| Crystal | Symmetry | Theory | Predicted electronic band gap [eV] |
|---|---|---|---|
| Gd<sub>3</sub>Au<sub>5</sub>O<sub>12</sub> | C2/c | ML-HSE | 3.0 |
| SbAgGeO<sub>3</sub> | P3m1 | ML-HSE | 1.5 |